# Machine-learning estimates for materials that may not exist

(013) In₂GeF₆ surface (space group Fmmm), from the bulk band edges / ML-HSE06 / ionization potential 5.95 eV
(010) lutetium scandate surface (space group Pnma), from the bulk band edges / ML-HSE06 / ionization potential 5.60 eV
(111) KNaMnSi₄O₁₀ surface (space group I4̄m2), from the bulk band edges / ML-HSE06 / ionization potential 5.63 eV
(0001) SrSbNpO₆ surface (space group P312), from the bulk band edges / ML-HSE06 / ionization potential 4.65 eV
(101̄) KN₂SO₂F₅ surface (space group P2₁/m), from the bulk band edges / ML-HSE06 / ionization potential 8.85 eV
(100) calcium bromide surface (space group P4₂/mnm), from the bulk band edges / ML-r²SCAN+rVV10 / ionization potential 7.85 eV
(11̄0) Li₂Mo₃S₄ surface (space group P1), from the bulk band edges / ML-HSE06 / ionization potential 4.96 eV
La2O2Se (space group P-1), (001) surface, from the bulk band edges / ML-HSE06 / ionization potential 5.56 eV
(100) K₄BeP₁₄ surface (space group P1), from the bulk band edges / ML-r²SCAN+rVV10 / ionization potential 4.28 eV
(100) CdB₄O₇ surface (space group Pmn2₁), from the bulk band edges / ML-r2SCAN / ionization potential 6.79 eV
(100) C₁₀H₁₇NO surface (space group P1̄), from the bulk band edges / ML-r2SCAN / ionization potential 4.94 eV
(001) KAuC₂ surface (space group P4/mmm), from the bulk band edges / ML-r2SCAN / ionization potential 3.28 eV
(100) Y₃InSe₆ surface (space group Cmc2₁), from the bulk band edges / ML-r²SCAN+rVV10 / ionization potential 5.65 eV
(101̄4) Tl₂GeTeO₆ surface (space group R3), from the bulk band edges / ML-r²SCAN+rVV10 / ionization potential 6.02 eV
(111) CaTa₂N₄ surface (space group Fd3̄m), from the bulk band edges / ML-HSE06 / ionization potential 2.64 eV
GeAs4S8 (space group F-43m), (100) surface, from the bulk band edges / ML-r2SCAN / ionization potential 5.48 eV